Crystal; Functional; Shortest interatomic distance across the interface [angstrom]
orthorhombic PtGe2 (010)/rhombohedral KDyS2 (10-14); ML-r2SCAN+rVV10; 2.39
rutile-type IrO2 (100)/columbite-type MgNb2O6 (100); ML-r2SCAN+rVV10; 1.98
monoclinic Ir4Si5 (10-1)/orthorhombic OsP2 (010); ML-r2SCAN+rVV10; 2.19
orthorhombic Bi2GeO5 (100)/tetragonal Hf2Si (001); ML-r2SCAN+rVV10; 2.08
tetragonal ZrAl3 (001)/cubic BaO (100); ML-r2SCAN+rVV10; 1.93
cubic CoSi2 (110)/cubic GeTe (110); ML-r2SCAN+rVV10; 2.41
P-31m InSiTe3(0001) on R-3c Al2O3(0001); ML-r2SCAN+rVV10; 2.97
P-3m1 Pr2O2Se(0001) on Fm-3m Cu(111); ML-r2SCAN+rVV10; 2.06